ML-r²SCAN+rVV10 gives Tb2FeTe4 (Pbam, orthorhombic) an energy of formation of -1.1 eV/atom. ML-r²SCAN with HSE06 band edges gives the point defect Ba_Ca in Ba2CaC6O6N6 (R-3, rhombohedral) (remark: further charges may be stable) a transition level above valence band (+1/0) of 0.7 eV.